LaSn3 contact on SiGe(110) by ML-r2SCAN with HSE06 band edges (remark: this method failed a lab check) -> electron Schottky barrier 0.8 eV
amorphous Al0.29Ti0.27Nb0.23Hf0.21O1.97 by ML-r2SCAN+rVV10 (remark: a learned potential made the glass) -> ρ 5.2 g/cm^3
CsGd2Ag3Se5 (space group P1), temperature: 300 by ML-r2SCAN -> direction-averaged phonon thermal conductivity of the isotopically pure crystal at 300 K from the Boltzmann transport equation with r2SCAN 0.6 W m⁻¹ K⁻¹
SnMgN2 (space group I-42d), C atom occupying a N lattice site by ML-r2SCAN with HSE06 band edges (remark: further charges may be stable) -> (+1/0) charge transition level above the VBM 0.6 eV